ML estimates for known or invented materials (not calculations).

When Al7 O48 W1 Y24 (P1) is calculated with ML-HSE06, the estimated band gap Eg is 2.1 eV.
We ran ML-r²SCAN on Ni1 O6 Pb1 Sr3 (C2/c) (remark: without LO-TO splitting) and found that its top zone-centre optical mode is 545 cm^-1.
We ran ML-r²SCAN, quasi-harmonic to first order on Ac1 Br2 Fr4 Li1 O5 Pb2 (P4/nmm) and found that its direction-averaged linear expansion coefficient αL(300 K) computed with the r2SCAN functional is 22 ×10⁻⁶ K⁻¹.
We ran ML-r²SCAN on Pb(BF4)Br (Pmn21) and found that its r2SCAN electronic dielectric constant is 3.2.
When the point defect Sm_Ca in B1 Ca1 N3 Sr2 (P4/mmm) (in the growth that favours it most) is calculated with ML-r²SCAN with HSE06 band edges (remark: further charges may be stable), the midgap formation energy is 0.0 eV.
When KTi2F7 (I4/mmm) is calculated with ML-r²SCAN, the effective mass of electrons is 4 m_0.
When the Pt3Sn(111)/SrF2(110) (fluorite structure) interface is calculated with ML-r²SCAN+rVV10 with HSE06 band edges, the n-type Schottky barrier is 4.5 eV.
When NaCl(110) [Fm-3m]/MgB7(010) [Imma] is calculated with ML-r²SCAN+rVV10 with HSE06 band edges, the valence band step from the substrate to the film is -4.0 eV.